Estimates, from a fitted model

For each compound: ML-estimated fundamental gap [eV]; ML-estimated optical dielectric constant; ML-estimated volume per atom [Å³]
Rb₀.₉₇K₀.₀₃Cl = 8.3 2.19 35.8
CuSbSO = 1.5 10.0 16.29
GaP(TeO₄)₂ = 4.4 3.74 13.36
Sr₂Sc₄H₂O₉ = 5.2 3.80 11.81
K2Y2Ti3O10 = 3.4 4.45 12.63
C2/c Ba3Al3N5 = 2.8 5.2 16.46
WO₀.₆S₁.₄ = 1.9 10.0 16.52
Gd1.53La0.47InSbO6 = 3.4 4.64 14.39
CeBiP2O8 = 3.3 3.36 13.18
Sn₀.₄₄Ca₀.₅₆Se = 1.1 10.2 27.0
Sr₄Bi₃RuBr₃O₉ = 1.7 4.38 19.03
Cu₁.₆₆Zn₀.₃₄O = 2.0 6.6 12.66
Tl0.86In0.9Sn0.14Se2 = 1.7 8.3 28.1
CdBrCl = 5.0 3.63 26.8
BiI0.38Br0.62 = 0.17 9.2 35.6
Ba3Tb6Sc2Te3S12 = 1.7 6.4 26.0
Li₉Sb₁₃S₂₄ = 1.5 9.1 22.4
La₃TaO₇ = 4.3 4.37 14.93
ZnSb₂Mo₀.₉₈Cr₀.₀₂O₇ = 3.1 4.20 15.04
Si(HgSe₂)₂ (#82) = 1.6 8.4 25.6
Sr₀.₁Ba₃.₉As₂.₆₅ = 0.9 9.1 36.4
NbCu₃Se₃.₇₆S₀.₂₄ = 2.2 6.4 22.2
SnGeBi2Se5 = 0.57 23.1 26.7
RbLuZnS₃ = 3.3 4.58 24.8